Task: estimate the ML-r2SCAN result for Li10Cd4O9 [P42/nmc] (remark: without LO-TO splitting).
Answer: highest Γ-point phonon frequency 665 cm-1

Q: What does ML-r2SCAN give for Sr2GaAlS5 [Cmc21] (remark: without LO-TO splitting)?
A: The highest Γ-point phonon frequency is 466 cm-1.